the rutile-structured MgF2(100)–Ce(001) interface was studied in ML-r2SCAN+rVV10 (remark: this method failed a lab check), where its work of separation equals 0.63 J m⁻².